# Estimates from a network trained on simulations for possibly hypothetical materials

Crystal  Symmetry  Case  Theory  Remark  Transition level ε(+1/0) measured from the VBM [eV]
rhombohedral tungsten(IV) sulfide (WS2)  R3m  point defect P_S  ML-HSE06 hybrid DFT  further charges may be stable  0.0
Ca4Nb2O9  P21/c  O vacancy  ML-DD-RSH-CAM  further charges may be stable  5.3
tetragonal scandium orthovanadate (ScVO4)  I41/a  point defect Mo_V  ML-r2SCAN with HSE06 band edges  further charges may be stable  3.2
Cu2WO4  P-1  F on O's site  ML-HSE06 hybrid DFT  further charges may be stable  1.2
tetragonal LaBiO2I2  P4mm  point defect O_i  ML-r2SCAN with HSE06 band edges  further charges may be stable  0.3
rhombohedral barium metastannate (BaSnO3)  R-3  point defect Sn_i  ML-r2SCAN with HSE06 band edges  further charges may be stable  3.6
cubic ordered ZnTe0.875Se0.125  F-43m  point defect Al_Zn  ML-HSE06 hybrid DFT  further charges may be stable  2.0
trigonal BaBi2O6  P-31m  point defect V_O  ML-HSE06 hybrid DFT  further charges may be stable  2.1
orthorhombic calcium titanium trioxide (CaTiO3)  C2221  point defect Br_O  ML-DD-RSH-CAM  further charges may be stable  4.4
rhombohedral Zn5Te4O  R3m  point defect Dy_Zn  ML-HSE06 hybrid DFT  further charges may be stable; 4f levels left out  0.9
monoclinic CuPSe2  P21/m  point defect Cu_i  ML-r2SCAN+rVV10 with HSE06 band edges  further charges may be stable  0.8
hafnon (hafnium(IV) silicate)  -  point defect Al_Si  ML-PBE0  further charges may be stable  0.3